Neural-network predictions for real and hypothetical materials (not simulated directly)

When glassy aluminum hafnium tellurium zirconium oxynitride (Al0.34Hf0.23Te0.22Zr0.21O0.579N0.834) is calculated with ML-r²SCAN with HSE06's shift (remark: a learned potential made the glass; this method failed a lab check), the estimated Tauc gap is 2.95 eV.